Estimates for ideal, clean interfaces

{"compound": "Cmcm FeAl6(100) on I4/mcm TiSb2(101)", "method": "ML-estimated r²SCAN+rVV10", "work of separation [J/m²]": 1.67}
{"compound": "L12 Ni₃Si(100)/tetragonal Ta₄N₅(001)", "method": "ML-estimated r²SCAN+rVV10", "work of separation [J/m²]": 3.45}